Rough figures, taken from calculations and perturbed at random

With approximate DFT-HSE06, we obtain for Zr_Hf-O_i in hafnium oxide HfO2 [Pca21] (remark: the host may rearrange around Zr_Hf–O_i(+2); the host may rearrange around O_i(+2)) a binding energy Eb for Fermi level at the host's own trapped hole's level (> 0 is attractive) of 0.09 eV.